Neural-network predictions for known or invented materials (not first-principles results)

ML-r2SCAN+rVV10 run on glassy GeSbTe (atomic ratio Ge:Sb:Te = 5:14:81) (remark: a learned potential made the glass) finished: elastic modulus (E) = 20.3 GPa